Machine-learning estimates, not calculations

[ML-predicted r2SCAN+rVV10] I4/mcm TiSb2(110) on P4/nmm PbClF(001) (remark: this method failed a lab check: work of separation): work of separation = 0.54 J/m²
[ML-predicted r2SCAN+rVV10] CoPt (001) grown on BiO2 (111) (remark: this method failed a lab check: work of separation): work of separation = 3.51 J/m²
[ML-predicted r2SCAN+rVV10] Fm-3m KF(100) on I4/mmm Ca4Bi2O(001): work of separation = 0.46 J/m²
[ML-predicted r2SCAN+rVV10] P63/mmc Hf(10-11) on Fm-3m Rh2P(100): work of separation = 5.65 J/m²
[ML-predicted r2SCAN+rVV10] Cs2O (0001) grown on BaMg2P2 (0001): work of separation = 0.26 J/m²
[ML-predicted r2SCAN+rVV10] LaSn3 (100) grown on La3TaO7 (100) (remark: this method failed a lab check: work of separation): work of separation = 1.08 J/m²
[ML-predicted r2SCAN+rVV10] Ti5Si4 (101) grown on Tl2PtCl6 (100) (remark: this method failed a lab check: work of separation): work of separation = 1.22 J/m²
[ML-predicted r2SCAN+rVV10] hexagonal Co (10-11) grown on Pd (100): work of separation = 3.78 J/m²
[ML-predicted r2SCAN+rVV10] I4/mmm TaNi2(110) on Fm-3m KF(100) (remark: this method failed a lab check: work of separation): work of separation = 0.82 J/m²
[ML-predicted r2SCAN+rVV10] P4/mbm Nb3B2(111) on I41/amd NbBO4(110) (remark: this method failed a lab check: work of separation): work of separation = 2.47 J/m²
[ML-predicted r2SCAN+rVV10] Cr2AlC (0001) grown on Bi2O2Se (103) (remark: this method failed a lab check: work of separation): work of separation = 2.6 J/m²
[ML-predicted r2SCAN+rVV10] Pm-3m AuZn(110) on P-3m1 TiTe2(0001): work of separation = 0.74 J/m²
[ML-predicted r2SCAN+rVV10] Pm-3n Mo3Si(100) on I41md NbP(001): work of separation = 5.19 J/m²
[ML-predicted r2SCAN+rVV10] P4/mmm TiAlN2(001) [rock salt (100)] on C2/m CuAl(001): work of separation = 3.15 J/m²
[ML-predicted r2SCAN+rVV10] Li3NbO4 (110) grown on CsBr (110): work of separation = 0.46 J/m²
[ML-predicted r2SCAN+rVV10] PdCoO2 (01-15) grown on Nb3Se4 (10-10): work of separation = 2.07 J/m²